Predictions of a model fitted to DFT for possibly hypothetical materials (not simulated directly)

According to ML-HSE, Al_Sn in strontium gold tin selenide SrAu2SnSe4 in I222, #23 (remark: further charges may be stable) has a trap level Et − Ev (0/−1) of 0.02 eV. According to ML-r²SCAN, amorphous Y83Si12Pb5 oxide (remark: a learned potential made the glass) has an εs of 17.6. According to ML-r²SCAN, the MnMo/a-SiO2 interface (remark: a learned potential made the glass) has a work of separation W_sep without relaxation of 1.79 J m-2. According to ML-r²SCAN+rVV10 with HSE06 band edges, Fm-3m Ca(111) on Cmcm Ta3N5(001), fit 2 (remark: this method failed a lab check) has an n-type Schottky barrier height of -0.03 eV.